Estimates for ideal, clean interfaces

At the ML-r2SCAN+rVV10 level, F-43m ZnTe(110) on Ibam Ba2ZnBi2(010) shows a work of separation of 0.45 J/m².
At the ML-r2SCAN+rVV10 level, HfSiO4(100) [I4_1/amd] deposited on ErAuSn(110) [F-43m] shows a work of separation of 1.46 J/m².
According to ML-r2SCAN+rVV10, Y2Ge2O7(001) [P4_32_12] deposited on MgO(100) [Fm-3m] has a work of separation of 0.95 J/m².
At the ML-r2SCAN+rVV10 level, Ir3Si4(100) [Pnma] deposited on La2O2Te(101) [I4/mmm] (remark: this method failed a lab check: work of separation) shows a work of separation of 1.03 J/m².
According to ML-r2SCAN+rVV10, Pm-3m HfIr3(111) on P63mc BeO(0001)B (remark: this method failed a lab check: work of separation) has a work of separation of 2.13 J/m².
According to ML-r2SCAN+rVV10, ThO2(111) [Fm-3m] deposited on LiF(100) [Fm-3m] has a work of separation of 0.47 J/m².
At the ML-r2SCAN+rVV10 level, Pm-3m TiRu(110) on P63/mmc NbSe2(0001) shows a work of separation of 2.61 J/m².
At the ML-r2SCAN+rVV10 level, Ru(0001) [P6_3/mmc] deposited on In(001) [I4/mmm] shows a work of separation of 2.95 J/m².